Surrogate-model predictions

monoclinic HfO2 (space group P21/c), In on Hf's site next to interstitial Ni by ML-predicted HSE06 => binding energy of the complex (energy cost of separating the pair) for (In_Hf-Niᵢ)[+2] from In_Hf[−1] + Niᵢ[+3] 1.13 eV